Estimates, from a fitted model

Columns: ML-estimated bulk modulus B [GPa]; ML-estimated melting temperature T_m [kelvin]; ML-estimated Debye temperature [K]; ML-estimated atomic volume [Å³/atom]; ML-estimated total thermal conductivity [W/(cm K)]
Cs4SeO5: 26.8 908 163 24.0 0.0069
rubidium lanthanum chloride Rb2LaCl5: 20.1 950 190 31.2 0.009
Sb2CCl14: 7.8 276 139 29.0 0.009
osmium carbide Os3C: 395 2565 417 11.98 0.27
Mn2Pr intermetallic: 61 1240 226 19.41 0.035
NAg4Bi4O6Cl: 58 1097 190 17.51 0.0059
K2Mn2Zn4Ge4O15: 75 1452 340 14.71 0.024
YIO4 (I41/amd): 84 1395 316 14.74 0.024
terbium scandium iron oxide TbSc2Fe3O9: 182 1885 556 11.00 0.044
rubidium chromium indium oxide RbCr4InO8: 165 2167 478 11.67 0.038
Al2.01F1.01H0.99O4.43Si (Pnma): 126 1449 770 9.40 0.066
ZrV1.6Ga0.4 intermetallic: 125 1629 291 17.16 0.08
K2In10Pt3S22: 38.1 1177 216 23.5 0.014
cadmium beryllium telluride Cd0.87Be0.13Te: 43.6 1215 166 31.8 0.017
Cu3Sn4Ge: 75 662 240 19.76 0.37
Ti5FeO5: 195 2057 596 10.89 0.043
YSi2C2: 131 2265 611 13.03 0.30
RbYb3F10 (P63mc): 61 1339 308 14.21 0.019
HfScNbNi intermetallic: 116 1505 259 18.33 0.17
ReRuFeNi intermetallic: 265 1792 416 12.69 0.29
Sr2Ba3Sb6Si2: 34.7 1377 194 34.6 0.009
AgTe4Mg: 38.6 941 192 29.0 0.0079
V2Zn3CdS9: 42.4 1220 278 21.5 0.015
Ru0.92Ir0.08S1.95: 193 1841 524 14.67 0.16
CrH9C3Cl3: 12.1 379 255 12.17 0.020
C0.4Mo3N0.6Ni2: 342 1746 506 12.12 0.10
lutetium tungsten oxide Lu2W5O13: 190 2082 394 11.78 0.044
YCuSe2 (Pnma): 56 1462 234 23.4 0.014
bismuth iridium nitride Bi3IrN7: 82 972 247 15.18 0.056
CrGeNi: 141 1302 358 12.80 0.043
SiAl6Te11: 27.3 1131 191 31.7 0.013
calcium rhenium hydride CaReH9: 29.4 669 371 9.06 0.025